Rough figures, taken from calculations and perturbed at random.

System: Va_S-Re_W in tungstenite (tungsten disulfide) (No. 194) (remark: the donor level of Re_W is probably too deep); functional: approximate HSE06; pair binding energy (energy released on pairing) for neutral defects: about 1.35 eV.
For hexagonal Er(0001)/rhombohedral ZnSnF₆(011̄2) (remark: this method failed a lab check: a barrier's change between two metals on one substrate; 4f levels left out), the n-SBH expected from approximate r2SCAN+rVV10 with HSE06 band edges is -0.39 eV.
Using approximate dielectric-dependent hybrid + spin-orbit coupling, we find that the CBM of β-Al₀.₅Ga₁.₅O₃ relative to β-AlIn₀.₅Ga₀.₅O₃ for β-AlIn0.5Ga0.5O3/β-Al0.5Ga1.5O3 on β-AlIn0.5Ga0.5O3(001) is 0.12 eV.
According to approximate r2SCAN+rVV10 with HSE06 band edges, the n-SBH for tetragonal Ta₂Se(001)/rhombohedral BaNiF₆(112̄0) (remark: this method failed a lab check: a barrier's change between two metals on one substrate) equals about 0.40 eV.
For a film of Si₀.₇Be₀.₃O₁.₇ on single-layer MoS₂ (remark: a learned potential made the glass; this method failed its lab check), approximate r2SCAN with hybrid band edges gives the valence band offset (barrier for holes from MoS₂ into Si₀.₇Be₀.₃O₁.₇) as 3.78 eV.
